Surrogate-model predictions

At the ML-HSE06 level, a complex of Ba at an Al site and Cl in place of one O atom in α-Al2O3 (R-3c) shows an association energy for Ba_Al(-1) + Cl_O(-1) → Ba_Al–Cl_O(-2) of 0.71 eV.
According to ML-predicted HSE06, the Te_O-V_O pair in wurtzite BeO (P63mc) has a binding energy for E_F pinned at mid-gap of 1.31 eV.
At the ML-estimated HSE06 level, the S_As-Li_i pair in zinc-blende GaAs shows a binding energy at E_F = the valence band's top of -0.44 eV.
According to ML-HSE06, F in place of one O atom next to a Co atom at an interstitial site in litharge-type SnO has a complex binding energy, F_O(+1) + Co_i(+1) → F_O–Co_i(+2) of -0.16 eV.
At the ML-predicted HSE06 level, a nearest-neighbor pair of rhenium substituting for hafnium and fluorine substituting for oxygen in polar orthorhombic HfO2 shows a complex binding energy with E_F at the conduction band's bottom of 0.48 eV.
At the estimated HSE06 level, Si on Ga's site next to interstitial vanadium (V, which isn't a vacancy) in wurtzite GaN (P63mc) shows a pairing energy ((Si$_{Ga}$–vanadium$_{i}$)$^{+3}$ formed from Si$_{Ga}^{+1}$ + vanadium$_{i}^{+2}$, isolated defects minus complex) of -0.9 eV.
According to surrogate HSE06, the Fe_Zr-O_i complex in HfZrO4 (Pc) (an ordered alloy) has a binding energy (attraction positive) for Fe_Zr(+1) + O_i(0) → Fe_Zr–O_i(+1) of 0.63 eV.
At the ML-HSE06 level, the Ca_Mo-In_Mo complex in bulk 2H-MoS2 shows a binding energy of the -3 complex of -0.49 eV.
At the estimated HSE06 level, substitutional Nb on the Ti site adjacent to W occupying one Ti site in anatase TiO2 shows a fixed-charge binding energy for Nb_Ti(+1) + W_Ti(+2) → Nb_Ti–W_Ti(+3) of -0.12 eV.
At the estimated HSE06 level, a complex of tin substituting for germanium and interstitial iron in zinc-blende SiGe (an ordered alloy) shows a Fermi-level-dependent binding energy at the conduction band's bottom of 0.07 eV.
At the ML-estimated HSE06 level, a complex of C at a Zn site and substitutional Cl on the Se sublattice in zinc-blende ZnSe shows a binding energy of the +1 complex of 0.93 eV.
At the ML-predicted HSE06 level, a nearest-neighbor pair of a Be interstitial and a Si atom occupying a S site in 2H-WS2 shows a binding energy (positive if they attract) (Fermi level at the conduction band's bottom) of 1.71 eV.